Source of all values: a machine-learned model estimating the named method's output, not calculations or measurements. Some random noise has been added.

Our surrogate r2SCAN estimate of the relaxed work of adhesion for the Sn(100)/zircon-type ZrSiO4(100) interface with 7.6 atoms/nm² of H (remark: not checked against measurements) is about 0.18 J/m2.
If surrogate r2SCAN is used for fluorite-type SrF2(110) covered first with 0.82 ML of F and then with Pt(111) (remark: not checked against measurements), the resulting separation energy per unit area (after relaxation, impurity kept on the side that minimizes the energy) is 0.44 J/m2.
For reference, the surrogate r2SCAN relaxed adhesion energy (work per area to split the interface, minimized over which surface keeps the impurity) for an interface holding 3.6 atoms/nm² of B between Nb(110) and β-YF3-type YF3(010) (remark: not checked against measurements) is about 0.3 J/m2.
The surrogate r2SCAN result for the film-substrate work of separation (including relaxation, with the impurity remaining on the surface where it is more stable) of Sn(100) on TiSi2(010) (C49 structure) with a sheet density of 2.7e14 C atoms per cm² between them (remark: not checked against measurements) is 0.74 J/m2.
At the surrogate r2SCAN level, the work of adhesion (energy per area to part the interface into relaxed surfaces, leaving the impurity where the energy is lower) for an overlayer of Pt(001) on Pd-ended delafossite-type PdCoO2(0001) with O at 13.4 atoms per nm² at the buried interface (remark: not checked against measurements) is 2.6 J/m².
In the case of the Ta(110)/ZrN(001) (rock salt structure) stack with Al at a coverage of 1 ML between the layers (remark: this method has passed no lab check, and failed one on pairs that react), the relaxed separation energy per unit area from surrogate r2SCAN+rVV10 is about 2.27 J/m2.
In surrogate r2SCAN, the relaxed work of separation (cost per unit area of detaching the film, with the impurity on the more favourable face) associated with rock salt-type LiF(001) covered first with O at 1.33 monolayer coverage and then with In(101) (remark: not checked against measurements) is about 0.28 J/m².
The entry for TaN(11-20) (ε-TaN structure) coated with NiAl(110), with 6.7 atoms/nm² of O at the boundary (remark: not checked against measurements) records the surrogate r2SCAN relaxed work of separation (cost per unit area of detaching the film, with the impurity on the more favourable face) as 0.95 J/m2.
